ML-r²SCAN predicts that Er6FeAl2 (Cccm) has a plasma frequency of 1.74 eV.
ML-r2SCAN+rVV10 predicts that rhenium tetrabromide (ReBr4) (C2/m) has a Tr(κ_L)/3 of the isotopically pure material at room temperature (BTE, r2SCAN functional) of 1.56 W/(m·K).
ML-r²SCAN predicts that TaB on a GaN(0001) substrate has a specific interfacial energy of 1.69 J m-2.
ML-HSE06 + SOC predicts that the GaAs/MgS1−xSex (x = 0.625) heterojunction, (001) orientation, at the in-plane lattice constant of InSb (remark: this method failed a lab check) has an E_v(first layer) - E_v(second layer) of 1.82 eV.
ML-r2SCAN with HSE06's shift predicts that SiO2–B2O3–P2O5–Li2O glass (75 mol% SiO2, 13.8 mol% B2O3, 6.3 mol% P2O5, 5 mol% Li2O) (remark: a learned potential made the glass; this method failed a lab check) has a predicted optical band gap (Tauc) of 7.79 eV.
ML-r²SCAN predicts that Ca2ScPd4Sn3 (P-4m2) has a predicted E_g of 0.00 eV.
ML-r2SCAN+U gives BaNi2Hf2O7 (P21/c) a m_h* of 5.4 m_e.
ML-r2SCAN with hybrid band edges predicts that 1L MoSe2 with an amorphous HfMgO3 overlayer (remark: a learned potential made the glass; this method failed a lab check) has a conduction band offset (CBO, barrier for electrons) of 2.58 eV.
ML-r2SCAN+rVV10 predicts that 1L MoSi2N4 supported on Tl(10-10) has a W_ad (unrelaxed) of 0.30 J m-2.
ML-r2SCAN+rVV10 predicts that amorphous Zr96W4 oxide (remark: a learned potential made the glass) has a formation energy of -3.59 eV per atom.
ML-r2SCAN+rVV10 with HSE06 band edges predicts that Pm-3m SrTl(100)/F-43m GaSb(110) (remark: this method failed a lab check) has a Schottky barrier to the conduction band of 0.51 eV.
ML-HSE gives substitutional vanadium on the Cu site in Cu2CdGeTe4 (I-42m) (remark: further charges may be stable) a (+/0) level relative to the valence band maximum of 0.63 eV.